According to ML-HSE, TlGe$_{3}$Se$_{8}$F$_{48}$ (C2/m) has an estimated bandgap energy of 1.42 eV. According to ML-HSE, Ga$_{2}$Al$_{2}$TiO$_{8}$ (P6$_{3}$/m) has an estimated bandgap energy of 4.45 eV. At the ML-HSE level, Ba$_{2}$HgF$_{6}$ (Immm) shows an estimated bandgap energy of 5.00 eV. According to ML-HSE, KAmMnS3 (Cmcm) has an estimated bandgap energy of 0.99 eV. At the ML-HSE level, CaPb$_{3}$S$_{4}$ (Cmmm) shows an estimated bandgap energy of 1.08 eV. At the ML-HSE level, TlScP2S7 (C2) shows an estimated bandgap energy of 3.10 eV. At the ML-HSE level, CuIrBe$_{2}$ (F$\bar{4}$3m) shows an estimated bandgap energy of 0.00 eV. According to ML-HSE, RbNdTe4 (P31m) (remark: 4f levels left out) has an estimated bandgap energy of 0.87 eV. According to ML-HSE, Y$_{2}$GaCuAgF (P$\bar{1}$) has an estimated bandgap energy of 0.00 eV. At the ML-HSE level, LaB12H12 (C2/c) shows an estimated bandgap energy of 0.40 eV. According to ML-HSE, CaCuNiTe$_{3}$ (P6$_{3}$/mmc) has an estimated bandgap energy of 0.00 eV. According to ML-HSE, SrYIO$_{6}$ (P2) has an estimated bandgap energy of 4.44 eV. According to ML-HSE, Ba$_{3}$Ta$_{2}$Se$_{8}$ (R$\bar{3}$m) has an estimated bandgap energy of 2.38 eV. According to ML-DD-r2SCANH with spin-orbit coupling, CsSrAgBiS$_{6}$ (P1) has an estimated bandgap energy of 1.36 eV. At the ML-HSE level, C12H16N2OS (P-1) shows an estimated bandgap energy of 4.02 eV. At the ML-HSE06+D3 level, AgMn$_{2}$PSe$_{4}$ (I$\bar{4}$) shows an estimated bandgap energy of 1.70 eV. At the ML-HSE level, CdZnSiSe4 (P222) shows an estimated bandgap energy of 2.64 eV. According to ML-HSE, Li$_{2}$TlMnBr$_{6}$ (R$\bar{3}$) has an estimated bandgap energy of 0.23 eV. At the ML-evGW0 level, Sr$_{2}$SeS (R$\bar{3}$m) shows an estimated bandgap energy of 4.27 eV. According to ML-G0W0 with spin-orbit coupling, HgHf2Te4 (R-3m) has an estimated bandgap energy of 0.62 eV. According to ML-HSE, MgHgS$_{2}$ (Pmn2$_{1}$) has an estimated bandgap energy of 1.99 eV. At the ML-GW (G₀W₀@HSE06) level, LiGa$_{2}$Fe$_{2}$CuS$_{6}$ (I$\bar{4}$2m) shows an estimated bandgap energy of 2.17 eV. According to ML-HSE, MnSc2AsO8 (Cmmm) has an estimated bandgap energy of 0.03 eV. According to ML-HSE, Ga$_{3}$Se$_{4}$ (Fd$\bar{3}$m) has an estimated bandgap energy of 0.00 eV. At the ML-HSE level, Sr$_{8}$Pd$_{4}$O$_{17}$ (P1) shows an estimated bandgap energy of 1.54 eV. According to ML-HSE, (C$_{6}$H$_{16}$O$_{3}$N$_{2}$)Br$_{2}$·H$_{2}$O (P1) has an estimated bandgap energy of 5.99 eV. At the ML-HSE level, Zn7Ni8YO16 (C2/m) shows an estimated bandgap energy of 0.00 eV. According to ML-DD-r2SCANH with spin-orbit coupling, La3InO6 (R-3) has an estimated bandgap energy of 5.81 eV. According to ML-HSE, RbNi (Pm$\bar{3}$m) has an estimated bandgap energy of 0.52 eV. According to ML-HSE, C$_{4}$H$_{14}$F$_{4}$N$_{2}$Ge (P2$_{1}$/c) has an estimated bandgap energy of 7.67 eV. At the ML-HSE level, KBaSrLaTi$_{4}$O$_{12}$ (Amm2) shows an estimated bandgap energy of 3.56 eV. At the ML-G0W0 with spin-orbit coupling level, SrThTl$_{3}$AsSeS$_{6}$ (P6$_{3}$) shows an estimated bandgap energy of 2.33 eV.